Machine-learning estimates.

According to ML-r²SCAN+rVV10, Im-3m Li(110) on F-43m CuI(111)A, fit 2 (remark: this method failed a lab check) has a work of interfacial separation of 1.1 J m-2.

According to ML-r²SCAN+D3, a-Se-Si-As (14 at.% Si and 11 at.% As, balance Se) (remark: a learned potential made the glass) has an estimated bandgap energy with band tails omitted of 1.8 eV.

At the ML model of a dielectric-dependent hybrid with spin–orbit coupling level, the β-Al0.75Ga1.25O3/β-Al1.25Ga0.75O3 heterojunction, strained to β-Al1.25In0.5Ga0.25O3 (−201) (remark: this method failed a lab check) shows a VBM of β-Al0.75Ga1.25O3 relative to β-Al1.25Ga0.75O3 of 0.2 eV.

According to ML-r²SCAN+rVV10, monolayer α-In2Se3 (tetrahedral In down) on Mg(0001) has a work of separation without relaxation of 1.0 J m-2.

At the ML-r²SCAN with HSE06 band edges level, Si on Ga's site in GaAl2N3 in Cc (remark: further charges may be stable) shows a (+/0) CTL above the VBM of 4.5 eV.

According to ML-r²SCAN+rVV10, Al4BiAs3 in P-43m has an enthalpy of formation of -0.4 eV per atom.

At the ML-r²SCAN+rVV10 level, rhombohedral InF3(01-12) covered by orthorhombic KO(110) (remark: this method failed a lab check) shows a work of interfacial separation of 1.0 J m-2.

According to ML-r²SCAN+rVV10, MgBrCl in P21/m (remark: without LO-TO splitting) has a highest optical phonon frequency at Γ of 330 1/cm.

According to ML-HSE06 hybrid DFT, orthorhombic GaHfF7 in Cmme, orthorhombic has an estimated VBM–CBM gap of 8.5 eV.

At the ML-r2SCAN meta-GGA level, a film of crystalline HfN on a-HfO2, with 7 interfacial O atoms per nm² (remark: a learned potential made the glass; this method failed a lab check) shows a WF_eff of 4.1 eV.

According to ML-HSE06 with spin–orbit coupling, the InAs/Al0.625Ga0.375As0.4375Sb0.5625 heterojunction, strained to Al0.5625Ga0.4375As0.25Sb0.75 (001) (remark: this method failed a lab check) has a VBM of InAs relative to Al0.625Ga0.375As0.4375Sb0.5625 of -0.1 eV.

According to ML-r²SCAN+rVV10, monoclinic Lu3GeBi5S14 in P21/m, monoclinic has an average lattice thermal conductivity κL at 300 K without isotope scattering (Boltzmann transport equation, r2SCAN) of 1.0 W/m-K.

According to ML-r²SCAN+D4, Ge2OSe in Pmc21 has a modulus of rigidity of 19 GPa.

At the ML-r²SCAN+rVV10 level, a monoclinic ZnSiSe3(010) slab in P21/c, monoclinic shows a surface energy σ of 0.3 J m-2.

According to ML-r2SCAN meta-GGA, SrTi12Al14Ag12 in I4/mmm has an estimated VBM–CBM gap of 0.0 eV.

At the ML-r2SCAN meta-GGA level, a tetragonal SiO2(110) slab in I-42d, tetragonal shows a valence band maximum below the vacuum level of 8.6 eV.

At the ML model of a dielectric-dependent hybrid with spin–orbit coupling level, the PbHf0.75Ti0.25O3/PbZr0.5Ti0.5O3 heterojunction, strained to Sr0.5Pb0.5Hf0.5Sn0.5O3 (001) (remark: this method failed a lab check) shows a CBM of PbZr0.5Ti0.5O3 relative to PbHf0.75Ti0.25O3 of -0.1 eV.

At the ML-r2SCAN meta-GGA level, a neutral vacancy on the ruthenium sublattice in cubic Ta2Ru6C in Fm-3m, cubic (Ru-rich regime) shows a ΔEf of 2.3 eV.

According to ML-rev-vdW-DF2, cubic MgF in F-43m, cubic has an enthalpy of formation of -2.5 eV per atom.

According to ML-r2SCAN meta-GGA, a rhombohedral ScNi6Pd4(11-23) slab in R-3m, rhombohedral has a surface energy σ of 1.8 J m-2.

At the ML-r2SCAN meta-GGA level, the Yb/diamond(110) metal-semiconductor junction shows a specific interface energy γi of 3.4 J m-2.

According to ML-HSE06+D3, a neutral vacancy on the sulfur sublattice in triclinic Fe2SiAgS5 in P1, triclinic (S-rich regime) has a ΔEf of 2.3 eV.

According to ML-HSE06 hybrid DFT, monoclinic Cs2Al2O3(O2) in Cm, monoclinic has an estimated VBM–CBM gap of 5.3 eV.

At the ML-r²SCAN+rVV10 with HSE06 band edges level, cubic SrPd2(110) on rhombohedral CuInO2(11-20) (remark: this method failed a lab check) shows an electron injection barrier of 0.2 eV.